The (001) surface of Ca2Ti4CuSe10 (space group Pmmn) was studied in ML-RPBE, where its adsorption energy of CO by RPBE equals -0.43 eV.
Within ML-r²SCAN+rVV10, melt-quenched amorphous lanthanum barium hafnium oxide (La0.81Ba0.16Hf0.03O1.435) (remark: a learned potential made the glass) is found to have a Young's modulus of 67 GPa.
The point defect Si(Ga) in Sr5Ga6O14 (space group P21/c) was studied in ML-r²SCAN with HSE06 band edges (remark: further charges may be stable), where its transition level above valence band (+1/0) equals 4.72 eV.
Within ML-r²SCAN, IrPd3Ga4 (space group R3) is found to have an energy of formation of -0.58 eV per atom.
Within ML-DD-RSH-CAM, the point defect S(Cl) in AlICl6 (space group P21) (remark: further charges may be stable) is found to have a transition level above valence band (0/-1) of 2.81 eV.
Within ML-r²SCAN+U, TeMoO6 (space group R3) is found to have a bulk modulus of 76 GPa.
a cubic Cu (100)/tetragonal CuAlS2 (110) junction was studied in ML-r²SCAN+rVV10 (remark: this method failed a lab check), where its work of separation equals 1.36 J/m².
CsLiTlCl3 (space group P21/m) was studied in ML-r²SCAN+rVV10, where its mean electron mass equals 1.00 electron masses.